Estimates, from a fitted model

For each compound: ML-estimated heat conductivity [W/(m K)]; ML-estimated highest phonon frequency [cm⁻¹]; ML-estimated melting point [kelvin]
AlSbTb, 15.0 292 1668
I-42d CdSnP0.3As1.7, 2.98 322 934
Cs3Sb2I6Cl3, 0.276 232 862
YbCoSeO, 2.83 449 1593
In0.43Ga0.57Se, 1.30 285 1029
Ti0.907Ir0.1O2, 4.51 845 1887
La6Cd2HgS12, 1.08 339 1600
Sn0.8Sb0.2, 24.4 125 500
As0.1P1.9Pd3S8, 2.78 725 868
PCr2ClS4, 2.69 529 1130
Tb2SrCd2Sb4, 0.97 175 1396
ordered Al0.5In0.5Sb, 7.0 315 953
Nb2W2O11, 3.38 1043 1482
MnI, 1.72 210 1034
Fe8Co9, 154 281 1798
NaInGeS4, 1.60 416 996
O9ScTa3, 3.15 918 2181
Ca2.93Gd1.07Sb3, 1.48 213 1752
R-3 Ca1.008Mg0.984Fe0.005Mn0.003C1.94N0.06O6, 5.9 1511 1277
K3Cu3Co2, 26.5 283 706
ZnP, 3.11 377 1174
Fm-3m Pr0.76La0.24P, 2.10 283 2312
CeSb3Ru, 1.80 228 1494
MnCl, 2.65 264 928